Machine-learning estimates, not calculations

## P42/mnm GeO2(101) on Fm-3m K2Pt(111)
ML-predicted r²SCAN+rVV10 results
W_sep: 0.67 J m⁻²

## R-3m RbLaSe2(0001) on P-31m CaSb2O6(10-12)
ML-predicted r²SCAN+rVV10 results
W_sep: 0.47 J m⁻²

## Nb(110) on Al2SiO5(001) (andalusite structure)
ML-predicted r²SCAN+rVV10 results
remark: this method failed a lab check: a work of adhesion's change between two substrates
W_sep: 1.63 J m⁻²

## Ni3N(0001) on Cu2WS4(001)
ML-predicted r²SCAN+rVV10 results
remark: this method failed a lab check: work of separation
W_sep: 1.71 J m⁻²